Values estimated by a neural network for real and hypothetical materials (not calculations):

Within ML-DFT (r2SCAN), W$_{3}$VC$_{4}$ in Pbam is found to have an absorptive part of the interband relative permittivity at 1.25 eV of 23.7.
In$_{5}$Zn$_{4}$Sr$_{2}$ in Immm was studied in ML-DFT (r2SCAN), where its absorptive part of the interband relative permittivity at 1.25 eV equals 37.8.
Within ML-DFT (r2SCAN), Y$_{4}$PNO$_{2}$ in P2/m is found to have an absorptive part of the interband relative permittivity at 1.25 eV of 8.8.
Within ML-DFT (r2SCAN), RuPd$_{2}$In$_{3}$Ti$_{8}$Y$_{4}$ in Pm is found to have an absorptive part of the interband relative permittivity at 1.25 eV of 31.9.
Within ML-DFT (r2SCAN), Pd$_{6}$RhMn in P4/mmm is found to have an absorptive part of the interband relative permittivity at 1.25 eV of 37.4.
Co$_{6}$BiO$_{8}$ in Fm$\bar{3}$m was studied in ML-DFT (r2SCAN), where its absorptive part of the interband relative permittivity at 1.25 eV equals 2.28.
Within ML-r²SCAN+rVV10, Bi$_{3}$Sc$_{6}$SbSe$_{2}$ in C2/m is found to have an absorptive part of the interband relative permittivity at 1.25 eV of 10.9.
In3Al4Sn4 in Amm2 was studied in ML-DFT (r2SCAN), where its absorptive part of the interband relative permittivity at 1.25 eV equals 66.